Surrogate-model predictions

1. Ba(110)/diamond-structured C(111) interface: ML-predicted r2SCAN+rVV10 (remark: this method failed its lab check) work of separation 1.22 J/m²
2. TiN(001)/YB6(111) interface: ML-predicted r2SCAN+rVV10 (remark: this method has passed no lab check, and failed one on pairs that react) work of separation 1.28 J/m²
3. PtIn2(110) [Fm-3m]/TiSi(210) [Pnma] stack: ML-predicted r2SCAN+rVV10 work of separation 1.99 J/m²
4. TiB2(10-12) [P6/mmm]/SrAgP(10-10) [P63/mmc] stack: ML-predicted r2SCAN+rVV10 (remark: this method failed a lab check: work of separation) work of separation 2.12 J/m²
5. Fd-3m Si(100) on I4/m Ba2CaWO6(110): ML-predicted r2SCAN+rVV10 work of separation 1.12 J/m²
6. PtGe2(101) [Pnnm]/C(0001) [P63/mmc] stack: ML-predicted r2SCAN+rVV10 work of separation 0.39 J/m²
7. Pm-3m TmIn3(100) on P42/mnm TiO2(100): ML-predicted r2SCAN+rVV10 (remark: this method failed a lab check: work of separation) work of separation 1.54 J/m²
8. Cs2GeF6(110) [Fm-3m]/Li2Te(110) [Fm-3m] stack: ML-predicted r2SCAN+rVV10 work of separation 0.44 J/m²
9. PaIr3(110) [Pm-3m]/LaInO3(001) [Pnma] stack: ML-predicted r2SCAN+rVV10 (remark: this method failed a lab check: work of separation) work of separation 3.01 J/m²
10. Cmcm LaRh(010) on Pna21 BiInO3(010): ML-predicted r2SCAN+rVV10 (remark: this method failed a lab check: work of separation) work of separation 1.69 J/m²
11. Os(0001)/CaMoO4(112) interface: ML-predicted r2SCAN+rVV10 (remark: this method failed a lab check: a work of adhesion's change between two substrates) work of separation 0.96 J/m²
12. Cu(110) [Fm-3m]/NbTe2(10-1) [C2/m] stack: ML-predicted r2SCAN+rVV10 work of separation 1.05 J/m²
13. W(100) [Im-3m]/Ca4P2O(001) [I4/mmm] stack: ML-predicted r2SCAN+rVV10 (remark: this method failed a lab check: work of separation) work of separation 2.03 J/m²
14. HfSi(110) [Pnma]/HoTl(100) [Pm-3m] stack: ML-predicted r2SCAN+rVV10 work of separation 2.8 J/m²
15. R3m NiS(02-21) on Fm-3m LaTe(100): ML-predicted r2SCAN+rVV10 work of separation 1.85 J/m²
16. C(111) [Fd-3m]/Ca2Ge(100) [Pnma] stack: ML-predicted r2SCAN+rVV10 work of separation 1.83 J/m²